formula  method  remark  interfacial work of separation [J m-2]
LaCd(110)/ZrTe(112̄0) stack  ML-r²SCAN+rVV10  this method failed a lab check  1.8
HgI₂(001)/V₂GaC(0001) stack  ML-r²SCAN+rVV10  this method failed a lab check  2.3